Estimated by a model fitted to DFT

When the L10 NbIr(101)/tetragonal Nb4N5(100) interface is calculated with ML-r²SCAN+rVV10, the work of separation is 2.72 J/m².
When the tetragonal Hf3Si2(100)/orthorhombic RuSb2(010) interface is calculated with ML-r²SCAN+rVV10 (remark: this method failed a lab check: work of separation), the work of separation is 2.33 J/m².
When the α-Pt2Si(101)/tetragonal BaWO4(101) interface is calculated with ML-r²SCAN+rVV10 (remark: this method failed a lab check: work of separation), the work of separation is 0.52 J/m².
When MgO(110) (rock salt structure) covered by Au(001) is calculated with ML-r²SCAN+rVV10 (remark: this method failed a lab check: a work of adhesion's change between two substrates), the work of separation is 1.38 J/m².
We ran ML-r²SCAN+rVV10 on P42/n Nb3Si(100) on Fm-3m Pt(100) and found that its work of separation is 5.69 J/m².
When the rhombohedral B6P(10-11)/rhombohedral ZnPtF6(01-12) interface is calculated with ML-r²SCAN+rVV10, the work of separation is 2.2 J/m².
When the bcc K(100)/cubic RuAl(111) interface is calculated with ML-r²SCAN+rVV10, the work of separation is 1.46 J/m².
When the cubic RuAl(100)/cubic RuGe(100) interface is calculated with ML-r²SCAN+rVV10 (remark: this method failed a lab check: work of separation), the work of separation is 4.35 J/m².
We ran ML-r²SCAN+rVV10 on the trigonal CaZn2P2(10-11)/trigonal BaMg2Bi2(10-11) interface and found that its work of separation is 0.69 J/m².
We ran ML-r²SCAN+rVV10 on Cmcm CaTi2O4(001) on Cmcm KCuO2(010) (remark: this method failed a lab check: work of separation) and found that its work of separation is 2.19 J/m².
We ran ML-r²SCAN+rVV10 on the tetragonal PdHg(101)/tetragonal TiGa3(112) interface and found that its work of separation is 2.14 J/m².
We ran ML-r²SCAN+rVV10 on Pm-3m TiIr3(111) on Pm-3n V3Ge(100) and found that its work of separation is 5.09 J/m².